Output of a DFT surrogate for known or invented materials:

Calculations on rhombohedral GaLi2O6V [R3] with ML-r²SCAN+U yield a hole eff. mass (ab plane) of 3.5 m₀.

With ML-r²SCAN+U, we obtain for trigonal Be12Ca3Mn4O19 [P31m] a hole eff. mass (ab plane) of 4.5 m₀.

With ML-r²SCAN, we obtain for rhombohedral CaF6Mn [R-3] a hole eff. mass (ab plane) of 11.1 m₀.

Calculations on rhombohedral CoCr2FeO6 [R3] with ML-r²SCAN+U yield a hole eff. mass (ab plane) of 7.2 m₀.

With ML-r²SCAN+rVV10, we obtain for trigonal I6Na2Zr [P-31m] a hole eff. mass (ab plane) of 2.10 m₀.

Calculations on hexagonal AlK6Na3Sb4 [P63/mmc] with ML-r²SCAN+rVV10 yield a hole eff. mass (ab plane) of 2.77 m₀.

With ML-r²SCAN, we obtain for rhombohedral F12K2Rh3Tl [R-3m] a hole eff. mass (ab plane) of 5.9 m₀.

With ML-r²SCAN+rVV10, we obtain for tetragonal Br5ClRb2W [I4mm] a hole eff. mass (ab plane) of 2.38 m₀.

Calculations on Ba2USe2S2 [I4/mmm] with ML-r²SCAN+rVV10 yield a hole eff. mass (ab plane) of 2.35 m₀.

Calculations on NiCa2F6 [I4/mmm] with ML-r²SCAN yield a hole eff. mass (ab plane) of 7.8 m₀.

Calculations on rhombohedral BaCoCr4O12V2 [R3] with ML-r²SCAN+U yield a hole eff. mass (ab plane) of 13.8 m₀.

Calculations on tetragonal gadolinium cuprate (Gd2CuO4) [I4/mmm] with ML-r²SCAN yield a hole eff. mass (ab plane) of 0.44 m₀.